At the ML model of the study of a defect (r2SCAN, against HSE06's band edges) level, copper at an interstitial site in Mo2Zn3O9 [P21/m, monoclinic] (remark: further charges may be stable) shows a formation energy of the defect with the Fermi level at mid-gap, under growth conditions that favour it of 0.96 eV. According to ML-DFT (PBEsol), TiBe3Ni24B7 [Pmna] has a K_0 of 248 GPa. At the ML-r2SCAN with HSE06 band edges level, the Ti3Rh5/InGaP2(110) interface (remark: this method failed a lab check) shows an E_c − E_F at the interface of 0.79 eV. At the ML-r2SCAN meta-GGA level, GdSi on β-Ga2O3(010) shows an interfacial energy of -1.44 J m-2. According to ML-r2SCAN meta-GGA, the (110) surface plane of Cu3Ge4 [Im-3m, cubic] has a workfunction of 4.49 eV. At the ML-r2SCAN+rVV10 level, the V5Si3(110)/YCu5(10-10) interface (remark: this method failed a lab check) shows a W_sep of 3.56 J m-2. At the ML model of the study of adsorption in HSE06+D4 (starting from r2SCAN's structures) level, the (0001) surface plane of Sc2Mg6N [P-3m1, trigonal] shows an adsorption energy E_ads of OH calculated using HSE06 with the D4 dispersion correction of -1.68 eV. According to ML-r2SCAN meta-GGA, CaBi6O4(TaO4)4 [P-1] has a low-frequency dielectric constant of 74. At the ML-r2SCAN meta-GGA level, CuPdCa4 [C2/c, monoclinic] (remark: without LO-TO splitting) shows a highest phonon wavenumber at q = 0 (without LO–TO splitting) of 203 cm^-1. According to ML-r2SCAN meta-GGA, a neutral O vacancy in Cd2Sb2O7 [Fd-3m] (O-rich) has a formation energy E_f of 3.29 eV. According to ML-r2SCAN meta-GGA, Al2Y3Ca [P6/mmm, hexagonal] has an estimated energy band gap of 0.00 eV. According to ML-HSE06 hybrid DFT, IrPdCa2S6 [I4/m, tetragonal] has an estimated energy band gap of 0.00 eV.